Estimates, from a fitted model

Zn0.99Mn0.01S (RT): ML-estimated bulk modulus = 66 GPa
Rb3ScF6 (rubidium hexafluoroscandate) [P21/c, No. 14] (RT): ML-estimated bulk modulus = 23 GPa
La1 Mn6 (RT): ML-estimated bulk modulus = 70 GPa
K5Sb3O10 (RT): ML-estimated bulk modulus = 69 GPa